In place of calculations or measurements, all entries below give a machine-learned model's estimate of what the named method would yield. Some random noise has been added.

In the ML-predicted HSE06 description of the nearest-neighbour pair of one Pt atom in place of a host Zn atom and Bi occupying one S site in zinc-blende ZnS, the complex binding energy (sum of the two neutral formation energies minus that of the neutral pair) is 3.48 eV.
Turning to one Pd atom in an interstitial position and a single vanadium interstitial on neighbouring sites in TiO2 (I41/amd), the ML-predicted HSE06 defect binding energy (pair and separate parts all uncharged, positive means bound) amounts to 0.43 eV.
The table lists the ML-predicted HSE06 binding energy (separated minus paired, all defects neutral) for a defect pair in AlAs (F-43m) with Br at a site normally held by As next to Ag at an interstitial site as 0.5 eV.
The predicted pair stabilization energy (energy saved by combining two neutral defects into a neutral complex) for the 1NN complex of Bi occupying one Mo site with the Hf adatom in monolayer MoS2, using ML-predicted HSE06, is 5.7 eV.
For reference, the ML-predicted HSE06 binding energy (neutral pair relative to its separate neutral parts, positive if bound) for the first-neighbour pair formed by one C atom in place of a host N atom and an interstitial Al atom in wurtzite AlN is 5.03 eV.
The ML-predicted HSE06 data give the pair dissociation energy (energy needed to split the neutral pair into isolated neutral defects) for the first-neighbour pair formed by one Ge atom in place of a host Sn atom and Pt at a site normally held by Sn in rutile SnO2 as 0.0 eV.
Using ML-predicted HSE06, we find that the neutral-pair binding energy for one Au atom in an interstitial position in the first coordination shell of substitutional Y on the Zn site in ZnS (F-43m) is 2.0 eV.
Our ML-predicted HSE06 estimate of the neutral complex binding energy for HfSiO4 with the W interstitial sitting right next to N at an interstitial site is 6.1 eV.
With ML-predicted HSE06, the pair binding strength (energy by which the neutral pair lies below its separate neutral constituents) for one Sc atom in an interstitial position immediately neighbouring an extra W atom between lattice sites in fluorite CeO2 is 0.5 eV.
According to ML-predicted HSE06, the binding energy (energy released when two neutral defects form a neutral pair) for InGaZnO4 with H on the O sublattice sitting right next to one Pt atom in an interstitial position equals about 2.54 eV.
Our ML-predicted HSE06 estimate of the binding energy for Pd at a site normally held by Al and an interstitial Ti atom in adjacent positions in the Al2O3 (C2/m) lattice (remark: all defects neutral) is 6.70 eV.
Here the binding energy for a pair of adjacent defects in In0.5Ga0.5As, with In and Ga in alternate (001) planes (the real alloy is mostly random) comprising interstitial Mn and the Mo_i defect (remark: all defects neutral) is given by ML-predicted HSE06 as 2.6 eV.
Turning to In substituting for B immediately neighbouring an extra Mo atom between lattice sites in BN (F-43m), the ML-predicted HSE06 neutral-state binding energy amounts to about 1.0 eV.
ML-predicted HSE06 puts the binding energy (drop in energy from two distant neutral defects to one neutral pair) for a complex of Cu occupying one Ce site and Se occupying one O site at nearest-neighbour separation in CeO2 at about 2.2 eV.
Estimated pair binding energy for Bi on the O sublattice and Zn occupying one Ti site on neighbouring sites in TiO2 (I41/amd) (remark: all defects neutral) (ML-predicted HSE06): 4.0 eV.
